Machine-learning estimates for materials that may not exist (not calculations):

When substitutional Cl on the O site (ClO) in bismuth gallium oxide (Bi25GaO39) (P1) is calculated with ML-r²SCAN with HSE06 band edges (remark: further charges may be stable), the (+/0) thermodynamic transition level above the valence band edge is 3.01 eV.
We ran ML-r²SCAN with HSE06 band edges on Ge vacancy in SrTi3SnGeO11 (P4/nmm) (remark: further charges may be stable) and found that its (+/0) thermodynamic transition level above the valence band edge is 1.33 eV.
We ran ML-r²SCAN with HSE06 band edges on Ti on the La site (TiLa) in lanthanum titanium oxide (La2TiO5) (Pnma) (remark: further charges may be stable) and found that its (+/0) thermodynamic transition level above the valence band edge is 3.61 eV.
When interstitial Cu in Ba23Sr8VO32 (P4/mmm) is calculated with ML-r²SCAN with HSE06 band edges (remark: further charges may be stable), the (+/0) thermodynamic transition level above the valence band edge is 2.11 eV.
When substitutional Sr on the K site (SrK) in beta-potassium bismuth disulfide is calculated with ML-r²SCAN+rVV10 with HSE06 band edges (remark: further charges may be stable), the (+/0) thermodynamic transition level above the valence band edge is 2.12 eV.
When Y on the K site (YK) in cesium potassium yttrium oxide (Cs2KY3O6) (P31m) is calculated with ML-DFT-HSE06 (remark: further charges may be stable), the (+/0) thermodynamic transition level above the valence band edge is 4.54 eV.
We ran ML-DD-RSH-CAM on an O vacancy (VO) in magnesium zinc oxide (Mg5ZnO6) (C2/m) (remark: further charges may be stable) and found that its (+/0) thermodynamic transition level above the valence band edge is 4.53 eV.
When the N self-interstitial (N_i) in Sr2B2N3I (P21) is calculated with ML-DFT-HSE06 (remark: further charges may be stable), the (+/0) thermodynamic transition level above the valence band edge is 0.83 eV.
We ran ML-DFT-HSE06 on a F vacancy (VF) in magnesium difluoride (MgF2) (Pnma) (remark: further charges may be stable) and found that its (+/0) thermodynamic transition level above the valence band edge is 7.51 eV.
We ran ML-r²SCAN with HSE06 band edges on substitutional O on the P site (OP) in gallium aluminum phosphide (Ga3AlP4) (I-42m) (remark: further charges may be stable) and found that its (+/0) thermodynamic transition level above the valence band edge is 1.34 eV.
We ran ML-r²SCAN with HSE06 band edges on substitutional Zr on the Sc site (ZrSc) in InSc(BO3)2 (R-3) (remark: further charges may be stable) and found that its (+/0) thermodynamic transition level above the valence band edge is 5.13 eV.
When substitutional La on the Ca site (LaCa) in barium calcium phosphide (BaCa2P2) (P-3m1) is calculated with ML-r²SCAN+rVV10 with HSE06 band edges (remark: further charges may be stable), the (+/0) thermodynamic transition level above the valence band edge is 2.12 eV.
When substitutional N on the O site (NO) in yttrium orthotantalate (YTaO4) (C2/c) is calculated with ML-r²SCAN with HSE06 band edges (remark: further charges may be stable), the (+/0) thermodynamic transition level above the valence band edge is 1.75 eV.
We ran ML-DFT-HSE06 on substitutional As on the Si site (AsSi) in Cu2BeSiSe4 (I-42m) (remark: further charges may be stable) and found that its (+/0) thermodynamic transition level above the valence band edge is 0.46 eV.
When substitutional Sb on the Sn site (SbSn) in Nb-Ni-Ru-Sn compound Nb2NiRuSn2 (I-42d) is calculated with ML-DFT-HSE06 (remark: further charges may be stable), the (+/0) thermodynamic transition level above the valence band edge is 0.57 eV.
When Sb on Ge's site in Ag2GeS3 (Cmc21) is calculated with ML-DD-RSH-CAM (remark: further charges may be stable), the (+/0) thermodynamic transition level above the valence band edge is 0.97 eV.
We ran ML-DFT-HSE06 on substitutional Sb on the Sn site (SbSn) in lanthanum tin sulfide (La2SnS5) (Pbam) (remark: further charges may be stable) and found that its (+/0) thermodynamic transition level above the valence band edge is 0.39 eV.
We ran ML-r²SCAN with HSE06 band edges on Si on Ga's site in LaGaGe2O7 (P21/c) (remark: further charges may be stable) and found that its (+/0) thermodynamic transition level above the valence band edge is 4.73 eV.
When substitutional Cr on the Zn site (CrZn) in MgZnB4Se2S6 (C2/c) is calculated with ML-DFT-HSE06 (remark: further charges may be stable), the (+/0) thermodynamic transition level above the valence band edge is 0.47 eV.
We ran ML-r²SCAN with HSE06 band edges on substitutional P on the O site (PO) in γ-tantalum oxide nitride (remark: further charges may be stable) and found that its (+/0) thermodynamic transition level above the valence band edge is 2.22 eV.
We ran ML-r²SCAN with HSE06 band edges on Br on O's site in Y2(GeO3)3 (I213) (remark: further charges may be stable) and found that its (+/0) thermodynamic transition level above the valence band edge is 4.53 eV.
When S vacancy in IrSbS (P213) is calculated with ML-DFT-HSE06 (remark: further charges may be stable), the (+/0) thermodynamic transition level above the valence band edge is 0.57 eV.
When S on O's site in Ca5Ta4O15 (P-3m1) is calculated with ML-DFT-HSE06 (remark: further charges may be stable), the (+/0) thermodynamic transition level above the valence band edge is 1.44 eV.
We ran ML-r²SCAN+rVV10 with HSE06 band edges on a S vacancy (VS) in Y2In4SnTe2S5 (C2/m) (remark: further charges may be stable) and found that its (+/0) thermodynamic transition level above the valence band edge is 0.40 eV.
When substitutional Ge on the S site (GeS) in Sr2P2S6 (P21/c) is calculated with ML-r²SCAN with HSE06 band edges (remark: further charges may be stable), the (+/0) thermodynamic transition level above the valence band edge is 1.55 eV.
We ran ML-r²SCAN with HSE06 band edges on interstitial H in Cu2MgSiSeS3 (Cm) (remark: further charges may be stable) and found that its (+/0) thermodynamic transition level above the valence band edge is 1.03 eV.
When substitutional Zr on the Er site (ZrEr) in terbium erbium silver selenide (TbErAg2Se4) (Cmm2) is calculated with ML-r²SCAN with HSE06 band edges (remark: further charges may be stable; 4f levels left out), the (+/0) thermodynamic transition level above the valence band edge is 1.20 eV.
We ran ML-r²SCAN with HSE06 band edges on a Te vacancy (VTe) in sodium indium telluride (Na2In2Te3) (C2/m) (remark: further charges may be stable) and found that its (+/0) thermodynamic transition level above the valence band edge is 0.41 eV.
When Al on Mg's site in Mg2GeSe4 (Pnma) is calculated with ML-DFT-HSE06 (remark: further charges may be stable), the (+/0) thermodynamic transition level above the valence band edge is 2.11 eV.
We ran ML-DFT-HSE06 on As on Al's site in Al5As3PbSe3S3 (P21/m) (remark: further charges may be stable) and found that its (+/0) thermodynamic transition level above the valence band edge is 0.51 eV.
We ran ML-r²SCAN with HSE06 band edges on substitutional F on the O site (FO) in scheelite lanthanum orthoniobate (remark: further charges may be stable) and found that its (+/0) thermodynamic transition level above the valence band edge is 4.35 eV.